Machine-learning estimates, not calculations

cubic YbHg(111)/hexagonal WN(10-10) by estimated r2SCAN+rVV10 -> work of separation 1.82 J/m²
Pnnm Zr2Se(100) on Fm-3m Pt(111) by estimated r2SCAN+rVV10 -> work of separation 3.5 J/m²
B27-TiB(001)/orthorhombic Sr3As4(110) by estimated r2SCAN+rVV10 (remark: this method failed a lab check: work of separation) -> work of separation 2.61 J/m²
orthorhombic Ti6Ge5(011)/hexagonal Hf5Al3N(10-11) by estimated r2SCAN+rVV10 -> work of separation 3.82 J/m²
tetragonal HfSiS(001)/stannite Ag2ZnSnS4(001) by estimated r2SCAN+rVV10 (remark: this method failed a lab check: work of separation) -> work of separation 0.41 J/m²
monoclinic Ta2Se3(10-1)/cubic Nb3Al2C(110) by estimated r2SCAN+rVV10 -> work of separation 1.58 J/m²
hexagonal NbN(10-11)/cubic NiAl(110) by estimated r2SCAN+rVV10 -> work of separation 3.34 J/m²
monoclinic Pt5Se4(001)/orthorhombic YF3(111) by estimated r2SCAN+rVV10 (remark: this method failed a lab check: work of separation) -> work of separation 0.46 J/m²
hexagonal Zn(0001)/tetragonal La2O2Te(101) by estimated r2SCAN+rVV10 (remark: this method failed a lab check: work of separation) -> work of separation 0.69 J/m²
V(110) coating on LiF(001) by estimated r2SCAN+rVV10 (remark: this method failed a lab check: a work of adhesion's change between two substrates) -> work of separation 0.34 J/m²
hexagonal K3Sb(10-10)/cubic PbSe(110) by estimated r2SCAN+rVV10 -> work of separation 0.57 J/m²
tetragonal WSi2(110)/α-V3S(110) by estimated r2SCAN+rVV10 -> work of separation 3.83 J/m²
Tl(0001) coating on YB2(10−11) by estimated r2SCAN+rVV10 (remark: this method has passed no lab check, and failed one on pairs that react) -> work of separation 1.47 J/m²
L10 NbIr(100)/orthorhombic LaGaO3(100) by estimated r2SCAN+rVV10 (remark: this method failed a lab check: work of separation) -> work of separation 3.1 J/m²
rock-salt InTe(111)/cubic SrPd2(111) by estimated r2SCAN+rVV10 -> work of separation 1.75 J/m²
Sb(0001) coating on quartz-type GeO2(0001) by estimated r2SCAN+rVV10 (remark: this method failed a lab check: a work of adhesion's change between two substrates) -> work of separation 0.27 J/m²